Properties predicted by machine learning for possibly hypothetical materials (not calculations):

AgCaSb (No. 62), Ba replacing Ag / ML-r2SCAN+rVV10 with HSE06 band edges (remark: further charges may be stable) / (0/+) CTL above the VBM 0.4 eV